Estimates, from a fitted model

# ML-estimated band gap E_g [eV]; ML-estimated volume per atom [Å³]; ML-estimated highest optical phonon frequency [cm-1]; ML-estimated Debye temperature [K]
NaPSnS₄, 2.5 24.0 545 218
Cs₀.₁₃Rb₀.₈₇SnI₃, 1.6 43.2 113 115
Sn₀.₅Ge₀.₅Se, 1.0 24.9 216 196
Zn₆FeC₃N₈, 3.0 12.98 1688 383
K₂NaP, 1.2 30.7 221 254
Li2Ti3O7, 3.6 10.77 831 654
KCs₂ScBr₆, 4.2 37.1 239 144
P-4m2 Fe2Cu5.52Ag0.48SnS8, 0.64 18.50 357 295